Fr2GeCl4 [I4/mmm, no. 139] by ML-r²SCAN shifted to the HSE06 gap + SOC → n_c(589 nm) 2.0
Tl2MnTe2 [Ibam, no. 72] by ML-r²SCAN shifted to the HSE06 gap + SOC → n_c(589 nm) 4.2
Sb2Cl7F3 [C2] by ML-r²SCAN shifted to the HSE06 gap → n_c(589 nm) 1.8
HgZnSiS4 [I-4, no. 82] by ML-r²SCAN+rVV10 shifted to the HSE06 gap → n_c(589 nm) 2.5
Mg(OH)F [R3m, no. 160] by ML-r²SCAN+U+rVV10 shifted to the HSE06 gap → n_c(589 nm) 1.5
BiAcCuO4 [I4mm, no. 107] by ML-r²SCAN shifted to the HSE06 gap → n_c(589 nm) 2.5
KNiF3 [R-3] by ML-r²SCAN+U shifted to the HSE06 gap → n_c(589 nm) 1.5
EuAg2SiS4 [I-42m, no. 121] by ML-r²SCAN shifted to the HSE06 gap → n_c(589 nm) 2.5
BaZrMn2Se5S3 [C2/c, no. 15] by ML-r²SCAN shifted to the HSE06 gap → n_c(589 nm) 3.2
K3Sc2UTe6 [C2/m, no. 12] by ML-r²SCAN+rVV10 shifted to the HSE06 gap → n_c(589 nm) 2.4
CH6N5KF3 [I4/mcm, no. 140] by ML-r²SCAN+rVV10 shifted to the HSE06 gap → n_c(589 nm) 1.5
Ca2RuPtO5 [Cmc21, no. 36] by ML-r²SCAN+U shifted to the HSE06 gap → n_c(589 nm) 2.7
Mg9Ti8Zn3O28 [Cmc21] by ML-r²SCAN shifted to the HSE06 gap → n_c(589 nm) 2.0
AgSnF3 [C2/c, no. 15] by ML-r²SCAN shifted to the HSE06 gap → n_c(589 nm) 1.9
CrSi2O5 [Pnma, no. 62] by ML-r²SCAN shifted to the HSE06 gap → n_c(589 nm) 1.6
K3MnNi3O8 [R-3m] by ML-r²SCAN+U shifted to the HSE06 gap → n_c(589 nm) 2.1
NOCl [P212121, no. 19] by ML-r²SCAN+rVV10 shifted to the HSE06 gap → n_c(589 nm) 2.0
TlSiAsO6 [P312] by ML-r²SCAN shifted to the HSE06 gap → n_c(589 nm) 2.1
NaZn4V3O12 [I-42d] by ML-r²SCAN shifted to the HSE06 gap → n_c(589 nm) 2.1
Ba12Sb3Te6I2Br [Amm2] by ML-r²SCAN shifted to the HSE06 gap + SOC → n_c(589 nm) 2.9
Rb3LaFeBO6 [Pnnm] by ML-r²SCAN shifted to the HSE06 gap → n_c(589 nm) 1.8
CoInTeO6 [P42nm, no. 102] by ML-r²SCAN+U shifted to the HSE06 gap → n_c(589 nm) 2.3
Be3Zn2TeSe4 [Imm2, no. 44] by ML-r²SCAN+rVV10 shifted to the HSE06 gap → n_c(589 nm) 2.6
BiAs3O9 [Cmcm, no. 63] by ML-r²SCAN shifted to the HSE06 gap → n_c(589 nm) 2.1
Ra3MgTa2O9 [P-3m1] by ML-r²SCAN shifted to the HSE06 gap → n_c(589 nm) 2.1
La3ScS6 [P-42m] by ML-r²SCAN+rVV10 shifted to the HSE06 gap → n_c(589 nm) 2.7
Ba5In10Se8S12 [Fddd] by ML-r²SCAN shifted to the HSE06 gap → n_c(589 nm) 2.5
CsRb2SiH2 [P2, no. 3] by ML-r²SCAN+rVV10 shifted to the HSE06 gap → n_c(589 nm) 2.4
Mn(SeO2)2(TeF6)2 [Fdd2, no. 43] by ML-r²SCAN+U shifted to the HSE06 gap → n_c(589 nm) 1.6
Cs3Np2PCl10 [I4/mmm, no. 139] by ML-r²SCAN+U+rVV10 shifted to the HSE06 gap → n_c(589 nm) 1.9
GeSe [R3m, no. 160] by ML-r²SCAN+rVV10 shifted to the HSE06 gap → n_c(589 nm) 5.6
perovskite LaVO3 [Pnma, no. 62] by ML-r²SCAN+U shifted to the HSE06 gap → n_c(589 nm) 2.3